This document contains no calculations or measurements, only machine-learned estimates of what each named method would give. Some random noise has been added.

For reference, the ML-HSE06 defect-pair binding energy (all species neutral, positive for attraction) for C on the As sublattice immediately neighbouring an interstitial Cu atom in GaAs (F-43m) is 1.0 eV.
Result for CeO2 (Fm-3m) containing Y at a site normally held by Ce and Te on the O sublattice as nearest neighbours, ML-HSE06 level, neutral-state binding energy: about 0.5 eV.
Within ML-r2SCAN+rVV10, the relaxed interfacial work of separation for a film of Re(0001) on tungsten carbide-type MoC(10-10) with 0.83 ML of N at the interface (remark: this method has passed no lab check, and failed one on pairs that react) comes to 2.4 J/m².
Within the ML-r2SCAN approximation, the minimum segregation energy (interface minus semiconductor interior, at the most favourable site) for a single Cr interstitial at the boundary between Ge(001) and a film of GdSi (FeB type) (remark: an idealized interface) takes the value -3.4 eV.
The ML-HSE06 data give the interstitial trapping energy (energy before capture minus energy after, neutral charge states throughout) for the complex formed when one Hf atom in an interstitial position joins a vacancy decorated with three B on adjacent substitutional sites in Si (Fd-3m) as about 5.1 eV.
As for the Sn_Si substitutional defect and the C interstitial side by side in hafnon, HfSiO4, the neutral binding energy (referenced to the two isolated neutral defects, positive if pairing is favoured) with ML-HSE06 comes out at 0.98 eV.
The predicted impurity-modified work of separation for Li(110)/Nb-ended aluminium diboride-type NbB2(0001) with S at 0.20 monolayer coverage between film and substrate (remark: this method has passed no lab check, and failed one on pairs that react), using ML-r2SCAN+rVV10, is about 2.4 J/m².
Applied to one Mo atom in an interstitial position next to Ru on a host lattice site in C (remark: all defects neutral), ML-HSE06 gives the defect-pair binding energy as about 3.5 eV.
The neutral-pair binding energy (positive when the pair is more stable than its separate neutral parts) for C at an interstitial site adjacent to the P_Hf substitutional defect in polar orthorhombic HfO2, according to ML-HSE06, is about 5.6 eV.
This section concerns Pb(111) on V-ended V2AlC(0001) (211 MAX structure) with 11.8 atoms/nm² of B between them (remark: this method has passed no lab check, and failed one on pairs that react), whose impurity-modified work of separation in ML-r2SCAN+rVV10 is 1.54 J/m2.
When Ge on the Si sublattice with a single Ta interstitial as its nearest neighbour in SiC (P63mc) is treated with ML-HSE06, the binding energy (neutral pair relative to its separate neutral parts, positive if bound) is 0.8 eV.
